osmium(10-10)/ML zirconium triselenide | ML-r2SCAN+rVV10 | ideal work of separation (unrelaxed) 2.87 J/m^2
monolayer MoTe2 on VTe2 | ML-r2SCAN+rVV10 | ideal work of separation (unrelaxed) 0.31 J/m^2